According to ML-r2SCAN+rVV10, Sc5Os2In4 (space group Pbam) has a compression modulus of 100 GPa.